Approximate values: calculated results with some random noise added.

The approximate r²SCAN+rVV10 with HSE06 band edges prediction for the conduction offset (film less substrate) of cubic In2O3(110) covered by cubic Sc2O3(110) is 2.5 eV.
Checked the approximate DFT (r2SCAN) activation energy of diffusion for Va(Ni)-mediated Mn(Ni) diffusion in fcc nickel and got 2.69 eV.
Note that the approximate DFT (r2SCAN) partition energy (inside Si0.5Ge0.5 less inside Si) for an interstitial O atom at the Si0.5Ge0.5-on-Si(110) interface (areal density 1.19 × 10¹⁴ cm⁻²) (remark: the alloy is an ordered stand-in) is -0.27 eV.
Approximate hybrid DFT (HSE06) | a vacant Ga site (Va(Ga)) in monoclinic InGaZnO4 (indium gallium zinc oxide) (P2/m, ordered alloy) (remark: v_Ga can rearrange into a lower defect) | metastable transition level below conduction band (-1/-2) | about 1.20 eV
Result for oxygen substituted for phosphorus at the interface of In0.5Al0.5P grown on In0.5Ga0.5P(001) (areal density 1.55 × 10¹⁴ cm⁻²), approximate hybrid DFT (HSE06) level, partition energy (inside In0.5Al0.5P less inside In0.5Ga0.5P): -0.90 eV.
